Estimated by a model fitted to DFT

cubic CdTe(100) with a hexagonal Nb4AlC3(0001) overlayer
functional: ML-predicted r2SCAN+rVV10
remark: this method failed a lab check: work of separation
interfacial work of separation: 2.06 J m-2

orthorhombic ScSi(010) with a cubic YZn(110) overlayer
functional: ML-predicted r2SCAN+rVV10
interfacial work of separation: 2.03 J m-2

Pnma PrScO3(100) on Cmc21 Sr2Nb2O7(010)
functional: ML-predicted r2SCAN+rVV10
interfacial work of separation: 1.33 J m-2

hexagonal TiB2(10-12) with a cubic LaBi(100) overlayer
functional: ML-predicted r2SCAN+rVV10
interfacial work of separation: 1.88 J m-2

Co(0001)/NaTaO3(120) (orthorhombic perovskite type) interface
functional: ML-predicted r2SCAN+rVV10
remark: this method failed a lab check: a work of adhesion's change between two substrates
interfacial work of separation: 1.08 J m-2

Hf(0001)/MoB(110) (α-MoB type) interface
functional: ML-predicted r2SCAN+rVV10
remark: this method has passed no lab check, and failed one on pairs that react
interfacial work of separation: 4.66 J m-2

rhombohedral CaSnO3(10-14) with a cubic BP(110) overlayer
functional: ML-predicted r2SCAN+rVV10
interfacial work of separation: 1.97 J m-2

Im-3m Na(100) on Fm-3m ScS(100)
functional: ML-predicted r2SCAN+rVV10
interfacial work of separation: 0.4 J m-2

Sr(001)/V-terminated VB2(0001) (aluminium diboride type) interface
functional: ML-predicted r2SCAN+rVV10
remark: this method has passed no lab check, and failed one on pairs that react
interfacial work of separation: 1.61 J m-2

tetragonal ZnGa2S4(100) with a tetragonal ZrO2(001) overlayer
functional: ML-predicted r2SCAN+rVV10
interfacial work of separation: 1.06 J m-2

trigonal Er2O2Se(01-11) with a cubic Si(111) overlayer
functional: ML-predicted r2SCAN+rVV10
interfacial work of separation: 1.47 J m-2

Fm-3m ThP(100) on Fm-3m Rh(100)
functional: ML-predicted r2SCAN+rVV10
interfacial work of separation: 3.99 J m-2